| Compound | Space group | System | Method | Median heat-carrier lifetime [ps] |
|---|---|---|---|---|
| GaNbO4 | Pnc2 | at 300 K | ML-DFT-r2SCAN | 4.7 |
| La2MnO4 | I4/mmm | at 300 K | ML-r2SCAN+U | 4.13 |
| NaPtO(PO4) | P-1 | at 300 K | ML-DFT-r2SCAN | 6.6 |
| SrNbF4 | I4/mcm | at 300 K | ML-DFT-r2SCAN | 9.9 |